Within ML-r2SCAN, V2NiF12 (P-1) is found to have an effective mass of holes of 19.0 mₑ. Hg3GeS2F6 (P-3m1) was studied in ML-r²SCAN+rVV10, where its effective mass of holes equals 3.7 mₑ. orthorhombic samarium fluoride was studied in ML-r2SCAN, where its effective mass of holes equals 7.0 mₑ. SrCaSeS (P-3m1) was studied in ML-r²SCAN+rVV10, where its effective mass of holes equals 0.84 mₑ. TcTbO3 (Pnma) was studied in ML-r²SCAN+U, where its effective mass of holes equals 3.3 mₑ. C11H9BrAs2O5 (P-1) was studied in ML-r²SCAN+rVV10, where its effective mass of holes equals 7.4 mₑ. potassium stannate (C2/c) was studied in ML-r²SCAN+U, where its effective mass of holes equals 5.8 mₑ. Cs2NbH3SO4 (Pnma) was studied in ML-r2SCAN, where its effective mass of holes equals 15.0 mₑ. Within ML-HSE06 with spin-orbit coupling where it matters, averaged at 300 K, over all directions, TlGaS2 (R-3m) is found to have a HSE06 mean hole effective mass mh* of 0.38 mₑ. KAgHgGeS4 (P422) was studied in ML-r²SCAN+rVV10, where its effective mass of holes equals 0.94 mₑ. Within ML-r²SCAN+U, KLi2MoF6 (C2) is found to have an effective mass of holes of 25.7 mₑ. Within ML-r²SCAN+rVV10, C13H11N3S5 (P21) is found to have an effective mass of holes of 7.8 mₑ. AuCuKBr6 (P1) was studied in ML-r²SCAN+rVV10, where its effective mass of holes equals 6.2 mₑ. K4SiSnGeS7 (P-1) was studied in ML-r²SCAN+rVV10, where its effective mass of holes equals 4.2 mₑ. NaZrF6 (P312) was studied in ML-r²SCAN+U, where its effective mass of holes equals 17.7 mₑ. InLiSiS4 (Imma) was studied in ML-r²SCAN+rVV10, where its effective mass of holes equals 0.91 mₑ.